| compound | theory | remark | unrelaxed work of separation [J/m²] |
|---|---|---|---|
| crystalline Cu/a-HfSiO4 interface | ML-r²SCAN | a learned potential made the glass | 0.4 |
| Ni3La/a-HfSiO4 interface | ML-r²SCAN | a learned potential made the glass | 1.7 |
| HfLa/a-ZrO2 interface | ML-r²SCAN | a learned potential made the glass | 3.6 |
| crystalline Ta3Ru/a-Al2O3 interface | ML-r²SCAN | a learned potential made the glass | 3.1 |
| NiRu/a-SiO2 interface | ML-r²SCAN | a learned potential made the glass | 0.7 |
| Ta3Ga/a-SiO2 interface | ML-r²SCAN | a learned potential made the glass | 1.2 |
| BiRu/a-Al2O3 interface | ML-r²SCAN | a learned potential made the glass | 0.1 |
| Bi3Ni/a-SiO2 interface | ML-r²SCAN | a learned potential made the glass | 0.0 |